* LiAg₂PO₄ in I4̄: ML-r2SCAN meta-GGA effective mass of holes 2.90 mₑ
* CaY₄TiCr₄S₁₆ in I4̄2m: ML-r2SCAN, quasi-harmonic to first order mean linear thermal expansion coefficient at 300 K from r2SCAN 11.8 ×10⁻⁶ K⁻¹